Estimates only: a machine-learned model predicted what each named method would give, and no value below is a calculation or measurement. Some random noise has been added.

We report the surrogate HSE06 binding energy (drop in energy from two distant neutral defects to one neutral pair) for SiO2 with an empty Si lattice site sitting right next to one Se atom in place of a host O atom as 5.2 eV.
Property: trapping energy (energy released when the neutral cluster binds one more neutral interstitial); system: Ag at an interstitial site attached to a monovacancy with four As substituted in its first shell in silicon; surrogate HSE06 value: 3.17 eV.
At the surrogate HSE06 level, the defect-pair binding energy (all species neutral, positive for attraction) for Cr on the Ge sublattice directly beside Ru substituting for Si in SiGe, ordered as zinc blende (the real alloy is random) is about 1.3 eV.
Surrogate r2SCAN predicts the interfacial work of separation (both surfaces relaxed, impurity retained by the one that binds it more strongly) for Cr(110) deposited over an amount of H equivalent to 1/3 ML on TiB(101) (FeB structure) (remark: not checked against measurements) to be about 3.2 J/m2.
The value we adopt for the surrogate r2SCAN segregation energy (energy change on moving the dopant from inside the semiconductor to its most stable interface site) of the Na/Ge(111) interface with an extra Al atom between lattice sites (remark: an idealized interface) is about -3.1 eV.
For the As-on-Si substitution located at the Si(110)/CaSi boundary (remark: an idealized interface), the surrogate r2SCAN segregation energy (final minus initial energy as the dopant leaves the semiconductor interior for the best interface site) is -0.9 eV.
Modelling the Mo(110)/Co-ended CoSi(111) (FeSi structure) stack with 6.0e14 atoms/cm² of F between the layers (remark: this method has passed no lab check, and failed one on pairs that react) with surrogate r2SCAN+rVV10, one finds that the relaxed work of adhesion is about 1.74 J/m2.
The surrogate r2SCAN result for the work of separation (relaxed separated slabs minus the joined interface, per unit area, with the impurity on its preferred side) of tugarinovite-type MoO2(100) coated with Ru(0001), with 3/4 ML of S at the boundary (remark: not checked against measurements) is 0.09 J/m2.
The table lists the surrogate r2SCAN dopant segregation energy (best interface site relative to the semiconductor interior, negative if the interface is preferred) for Mg at a site normally held by Ge at the junction of Ta2Ni (relaxed from COD 1524530) and Ge(001) (remark: an idealized interface) as -1.88 eV.
